Approximate values: calculated results with some random noise added.

Applied to the Se-for-Ge substitution in the amorphous layer of the Ti0.50(Si,Ge)0.50/Si0.5Ge0.5 junction (wide sample 9, site 33, local environment: 5 Ti, 2 Ge, 1 Si), approximate r²SCAN (VASP, relaxed) gives the shift of the electron barrier as 0.01 eV.
In this work, the shift of the electron barrier for Si-site As at the junction of amorphous Ti0.50(Si,Ge)0.50 with Si0.5Ge0.5 (sample no. 9, layer 4, site no. 2, local environment: 1 Ge, 3 Si) at the approximate r²SCAN (VASP, relaxed, k points: 4) level is about -0.7 eV.
For Si-site In at the junction of amorphous Ni0.50(Si,Ge)0.50 with Si0.5Ge0.5 (sample no. 3, layer 3, site no. 1, local environment: 1 Ge, 3 Si), the shift of the electron barrier expected from approximate r²SCAN (VASP, relaxed, spin orbit: False) is 0.19 eV.
With exchange and correlation described by approximate r²SCAN (Ansatz, unrelaxed), the shift of the electron barrier for P substituting for Ge in the amorphous layer at the Ti0.50(Si,Ge)0.50/Si0.5Ge0.5 interface (site 6, coordinated by 7 Ti, 1 Ge and 1 Si, sample 4) is about 0.05 eV.
Approximate r²SCAN (VASP, relaxed) puts the shift of the electron barrier for a-Ti0.50Si0.50/Si (contact sample 1, dopant: B_Si, plane 5, site 2, NN: 4 Si) at 0.70 eV.
Approximate r²SCAN (Ansatz, unrelaxed) | a-Co0.50Si0.50/Si (contact sample 1, dopant: P_Si, plane 4, site 2, NN: 4 Si) | shift of the electron barrier | -0.62 eV
